Machine-learning estimates:

When cubic Gd$_2$Nb$_{14}$C$_7$ in I$\bar{4}$3d is calculated with ML-r2SCAN, the bulk resistivity at room temperature is 87 uOhm cm.
When Zr substituting for Te ($\mathrm{Zr_{Te}}$) in orthorhombic PbSnTe$_2$ in Pmc2$_1$ is calculated with ML-HSE06 (remark: further charges may be stable), the ε(+1/0) − E$_v$ is 0.4 eV.
When the ZrGa/3C-SiC (110) metal-semiconductor junction is calculated with ML-r²SCAN with HSE06 band edges (remark: this method failed a lab check), the n-type Schottky barrier is 0.6 eV.
We ran ML-r2SCAN on hexagonal Mn$_6$IrRu in P$\bar{6}$m2 and found that its shear modulus μ is 67 GPa.
We ran ML-HSE06+SOC on AlAs/In0.375Al0.625As0.125P0.875 on InP(110) (remark: this method failed a lab check) and found that its valence band step from In$_{0.375}$Al$_{0.625}$As$_{0.125}$P$_{0.875}$ to AlAs is 0.1 eV.
When the (301) surface of ScAl3Sn3 in I4/mmm is calculated with ML-r2SCAN, the surface energy is 0.6 J/m^2.
When the PtS (110) [P4$_2$/mmc]/PbSe (100) [Fm$\bar{3}$m] interface is calculated with ML-r²SCAN+rVV10 (remark: this method failed a lab check), the ideal work of separation (W$_{sep}$) is 0.9 J/m^2.
When P-421c Pd4S(100) on P21/c Ca3WO6(010) is calculated with ML-r²SCAN+rVV10 with HSE06 band edges (remark: this method failed a lab check), the n-type Schottky barrier is 1.3 eV.
When Li₂HgSnTe₄ in P2/m is calculated with ML-HSE06, the predicted electronic band gap is 0.0 eV.
We ran ML-r²SCAN+rVV10 on melt-quenched amorphous Si$_{0.63}$Al$_{0.2}$Ba$_{0.1}$B$_{0.07}$O$_{0.74}$N$_{0.683}$ (remark: a learned potential made the glass) and found that its energy of formation from the elements is -2.1 eV/atom.
When the interface between Bi (0001) and Sn-ended SrSnO$_3$ (010) is calculated with ML-r²SCAN+rVV10 (remark: this method failed a lab check), the separation work is 0.6 J/m^2.
When amorphous Zr52Nb48 oxide is calculated with ML-r²SCAN+rVV10 (remark: a learned potential made the glass), the energy of formation from the elements is -3.2 eV/atom.
When 1L-GeS supported on ZrN (100) is calculated with ML-r²SCAN+rVV10 with HSE06 band edges (remark: this method failed a lab check), the n-type Schottky barrier is 0.4 eV.
We ran ML-r2SCAN on tetragonal CaCdBe$_2$F$_8$ in I$\bar{4}$ and found that its bulk elastic modulus is 88 GPa.
When melt-quenched amorphous 77.3SnO$_2$-10.5Al$_2$O$_3$-12.2HfO$_2$ (mol%) is calculated with ML-r²SCAN+rVV10 (remark: a learned potential made the glass), the elastic modulus is 139 GPa.
We ran ML-r²SCAN+rVV10 on R-3m Ge4As2Te7(0001) on Fm-3m Li2S(111) (remark: this method failed a lab check) and found that its ideal work of separation (W$_{sep}$) is 0.3 J/m^2.